# Output of a DFT surrogate

ML-r2SCAN+U run on Na2FeF5 (space group P4/mmm, tetragonal) finished: hole mass (in the ab plane) = 6.4 m_e
ML-r²SCAN run on ZnIn2TiO6 (space group R3, rhombohedral) finished: hole mass (in the ab plane) = 2.27 m_e
ML-r²SCAN run on FrLaTa2O7 (space group P4/mmm, tetragonal) finished: hole mass (in the ab plane) = 2.15 m_e
ML-r²SCAN run on V2Fe3As2 (space group R3m, rhombohedral) finished: hole mass (in the ab plane) = 1.68 m_e
ML-r2SCAN+rVV10 run on C8H2Cu2Se6 (space group R-3, rhombohedral) finished: hole mass (in the ab plane) = 2.07 m_e
ML-r²SCAN run on Ba2ZnCu2HgO6 (space group P4/mmm) finished: hole mass (in the ab plane) = 0.37 m_e
ML-r²SCAN run on BaSrRuS3 (space group P63/mmc, hexagonal) finished: hole mass (in the ab plane) = 2.17 m_e
ML-r2SCAN+rVV10 run on Cs4RbTl3Cl8 (space group R-3m, rhombohedral) finished: hole mass (in the ab plane) = 5.0 m_e